# Predictions of a model fitted to DFT for known or invented materials (not first-principles results)

| Formula | Symmetry | Theory | Result |
|---|---|---|---|
| cesium zinc nickel sulfide (CsZn2Ni2S6) | P212121 | ML-r2SCAN+rVV10 and HSE06 | ion-clamped dielectric constant 6.87 |
| lithium silver chloride (LiAg7Cl8) | P63mc | ML-DFT-r2SCAN | r2SCAN high-frequency relative permittivity 3.60 |